Source of all values: a machine-learned model estimating the named method's output, not calculations or measurements. Some random noise has been added.

As for the B interstitial at the interface that Si(110) forms with WNi4 (remark: an idealized interface), the segregation energy (dopant energy at the best interface site minus that inside the semiconductor) with ML-estimated r²SCAN comes out at -3.4 eV.
Modelling the Cu(111)/MgF2(100) interface with 13.1 atoms of S per square nanometre (remark: not checked against measurements) with ML-estimated r²SCAN, one finds that the relaxed work of separation (cost per unit area of detaching the film, with the impurity on the more favourable face) is 0.1 J/m².
In the ML-estimated HSE06 description of the C_i defect held at the vacancy-centred PV cluster in Ge, the trapping energy (energy released when the neutral cluster binds one more neutral interstitial) is 3.65 eV.
ML-estimated HSE06 puts the pairing energy (> 0 is attractive) for neutral defects for the platinum-niobium pair (Pt(i)–Nb(Ge)) in zinc-blende Si0.5Ge0.5 (ordered alloy) at about 2.5 eV.
The ML-estimated HSE06 data give the binding energy (positive if they attract) (between neutral defects) for a vanadium atom occupying a Ge lattice site neighboring Na at an interstitial site in tetragonal GeO2 as 0.8 eV.
Question: For the Sb_Ge substitutional defect at the interface between In and Ge(110) (remark: an idealized interface), what is the dopant segregation energy in ML-estimated r²SCAN? Answer: about -1.5 eV.
With the ML-estimated r²SCAN+rVV10 functional, the relaxed film-substrate work of separation for the Al(111)-on-B-terminated ZrB2(0001) interface carrying 4.9 atoms/nm² of N (remark: this method has passed no lab check, and failed one on pairs that react) works out to 2.7 J/m².
The ML-estimated r²SCAN result for the work of separation (relaxed, with the impurity staying on whichever surface gives the lower energy) of an interface holding C at a coverage of 0.92 ML between Pt(111) and RuO2(110) (remark: not checked against measurements) is 1.6 J/m².
The value we adopt for the ML-estimated HSE06 Eb for neutral pair from neutral constituents (energy cost of separating the pair) of the Mnᵢ–Pt(Cd) pair in CdTe is 1.8 eV.
